Approximate values from a learned model (not simulated directly).

formula, functional, remark, work of separation per unit area [J m-2]
rhombohedral RbTbS₂ (10-14)/rhombohedral RbHoSe₂ (10-14) junction, ML-r2SCAN+rVV10, this method failed a lab check, 0.84